* Ti3Ni2O8 (space group No. 186), As replacing O, optimal growth conditions for forming the defect: ML-r²SCAN with HSE06 band edges (remark: further charges may be stable) ΔEf(q = -1) with the Fermi energy at the VBM 5.61 eV
* GaZnCuSe3 (space group No. 8), Ag replacing Ga, optimal growth conditions for forming the defect: ML-r²SCAN with HSE06 band edges (remark: further charges may be stable) ΔEf(q = -1) with the Fermi energy at the VBM 1.21 eV
* Cd2MgCa6O9 (space group No. 5), O antisite on the Ca site, optimal growth conditions for forming the defect: ML-r²SCAN+rVV10 with HSE06 band edges (remark: further charges may be stable) ΔEf(q = -1) with the Fermi energy at the VBM 5.40 eV
* AgBaSb (space group No. 194), Gd replacing Ba, optimal growth conditions for forming the defect: ML-r²SCAN+rVV10 with HSE06 band edges (remark: further charges may be stable) ΔEf(q = -1) with the Fermi energy at the VBM 1.92 eV
* Mg3BeTe4 (space group I-42m), Mg on Te's site, in the growth that favours it most: ML-r²SCAN+rVV10 with HSE06 band edges (remark: further charges may be stable) ΔEf(q = -1) with the Fermi energy at the VBM 6.10 eV
* GeAsSe (space group C2/m), N on Se's site, in the growth that favours it most: ML-r²SCAN+rVV10 with HSE06 band edges (remark: further charges may be stable) ΔEf(q = -1) with the Fermi energy at the VBM 3.36 eV
* IrSbSe (space group No. 198), Br replacing Se, optimal growth conditions for forming the defect: ML-r²SCAN with HSE06 band edges (remark: further charges may be stable) ΔEf(q = -1) with the Fermi energy at the VBM 3.98 eV
* InGa7P8 (space group No. 216), S replacing P, optimal growth conditions for forming the defect: ML-r²SCAN with HSE06 band edges (remark: further charges may be stable) ΔEf(q = -1) with the Fermi energy at the VBM 3.62 eV
* Be2MgTe3 (space group No. 9), Li replacing Mg, optimal growth conditions for forming the defect: ML-r²SCAN+rVV10 with HSE06 band edges (remark: further charges may be stable) ΔEf(q = -1) with the Fermi energy at the VBM 1.12 eV
* Mg4TeSe3 (space group No. 215), Te vacancy, optimal growth conditions for forming the defect: ML-r²SCAN+rVV10 with HSE06 band edges (remark: further charges may be stable) ΔEf(q = -1) with the Fermi energy at the VBM 5.20 eV
* Y2BaSi2O7F2 (space group No. 2), interstitial H, optimal growth conditions for forming the defect: ML-r²SCAN with HSE06 band edges (remark: further charges may be stable) ΔEf(q = -1) with the Fermi energy at the VBM 6.37 eV
* LaY3S6 (space group P21/m), Y on S's site, in the growth that favours it most: ML-r²SCAN+rVV10 with HSE06 band edges (remark: further charges may be stable) ΔEf(q = -1) with the Fermi energy at the VBM 5.65 eV
* PtS2 (space group No. 164), Cl replacing S, optimal growth conditions for forming the defect: ML-r²SCAN+rVV10 with HSE06 band edges (remark: further charges may be stable) ΔEf(q = -1) with the Fermi energy at the VBM 2.94 eV
* Ni2TiO4 (space group P21/c), O vacancy, in the growth that favours it most: ML-r²SCAN with HSE06 band edges (remark: further charges may be stable) ΔEf(q = -1) with the Fermi energy at the VBM 5.81 eV
* Ag2AlBSe4 (space group I-4), Zn on Al's site, in the growth that favours it most: ML-r²SCAN with HSE06 band edges (remark: further charges may be stable) ΔEf(q = -1) with the Fermi energy at the VBM 0.97 eV
* GaAlP2 (space group R3m), Mg on Al's site, in the growth that favours it most: ML-r²SCAN with HSE06 band edges (remark: further charges may be stable) ΔEf(q = -1) with the Fermi energy at the VBM 1.73 eV